## hexagonal Pd4Ag13Zr [P-62m, no. 189]
ML-r2SCAN meta-GGA results
interband imaginary permittivity ε″ at 1.5 eV: 20.9

## tetragonal Sn2RhTi [P4/nmm, no. 129]
ML-r2SCAN meta-GGA results
interband imaginary permittivity ε″ at 1.5 eV: 31.7